According to ML-r²SCAN, cesium (space group No. 141) has a cohesive energy of 1.67 eV/atom.
According to ML-r2SCAN+rVV10, Ti3VSe8 (space group No. 166) has a spin polarisation at Fermi level of 46 %.